Estimated by a model fitted to DFT

3C-CSi [F$\bar{4}$3m], migration of the arsenic interstitial, q=+3; estimated hybrid DFT (HSE06); migration barrier: 3.46 eV